Surrogate-model predictions

La(001) on Ti5Si3(10−10) (Mn5Si3 structure)
functional: surrogate r2SCAN+rVV10
remark: this method has passed no lab check, and failed one on pairs that react
ideal work of separation: 2.42 J/m²

I4/mcm W5Si3(100) on Pm-3n W(100)
functional: surrogate r2SCAN+rVV10
ideal work of separation: 4.76 J/m²